Values estimated by a neural network for possibly hypothetical materials:

Formula; Space group; Theory; Lowest plasma frequency [eV]
FIn; I4/mmm; ML-r2SCAN; 1.29
Ga3Ge2Bi; P21/m; ML-r2SCAN; 2.43
PdPt₄Sb₃Y₂; P-4m2, no. 115; ML-r2SCAN; 2.81
LaY2Mg3RhIr2; Amm2; ML-r2SCAN; 2.60
Ba6La4Ag5Sb10; P-4; ML-r2SCAN+rVV10; 0.59
Ir7YSb2; I4/mmm; ML-r2SCAN; 2.72
B₃₅SiW₁₂; C2, no. 5; ML-r2SCAN; 2.42
CGaTaV; P6₃mc, no. 186; ML-r2SCAN; 2.66
Cu₃₉Ge₂Li₉SrZn₇; Cmmm, no. 65; ML-r2SCAN; 4.60
CaCr₂Si₆Ti₂Zn; Imm2, no. 44; ML-r2SCAN; 1.24
Al₈Mn₄Pr; I4/mmm, no. 139; ML-r2SCAN; 2.30
Ga₅Si₈Ti₄Y; P-6m2, no. 187; ML-r2SCAN; 2.45
CCoMgNb₂; P4/mmm, no. 123; ML-r2SCAN; 2.48
Ga₅LaRh₆; Cmmm, no. 65; ML-r2SCAN; 3.22
Zr6InAl; Immm; ML-r2SCAN; 2.63
Al₅InLa₅; P-6m2, no. 187; ML-r2SCAN; 2.02